Estimated by a model fitted to DFT

crystal & theory & remark & separation work [J m⁻²] \\
\hline
fcc Pt (111) grown on orthorhombic SrCaSn (001) & ML-predicted r2SCAN+rVV10 & this method failed a lab check: work of separation & 2.9 \\
Fm-3m Pt(110) on R-3m HgIn(10-14) & ML-predicted r2SCAN+rVV10 & - & 3.4 \\